Estimates, from a fitted model

# ML-estimated ΔH_f [eV atom⁻¹]; ML-estimated Young modulus [GPa]; ML-estimated melting point [K]; ML-estimated room-temperature thermal conductivity [W/(m K)]; ML-estimated compression modulus [GPa]
Hf6Li9Mo3N17: -1.2, 198, 1745, 4.1, 130
CdCl4Pd: -1.0, 24.9, 671, 1.3, 23.2
MoPd6: -0.08, 195, 1547, 21, 208
Ag14As3S14Tl: -0.16, 22.6, 760, 0.23, 32.1
Eu2S3: -2.2, 85, 1834, 1.9, 81
I4V: -0.44, 16.6, 579, 0.68, 11.6
Ca3F10K4 (space group #64): -3.7, 58, 1264, 3.1, 44.8
RbIN2F2: -1.1, 15.7, 445, 0.70, 13.4
Eu2Ge2O7: -2.7, 139, 1757, 4.4, 123
ErSmO3: -3.9, 189, 2460, 2.1, 153
Ba0.5Fe0.5O (space group #225): -2.2, 107, 1742, 2.8, 89
Al2Cs2O9V2: -2.8, 58, 1362, 2.2, 37.9
Fe2MnO: -0.80, 171, 1660, 14, 142
GaH2V: -0.17, 152, 1031, 20, 98
La2MnC3: -0.41, 132, 1849, 3.8, 105
Ca2O4Ti: -3.4, 203, 2140, 3.3, 139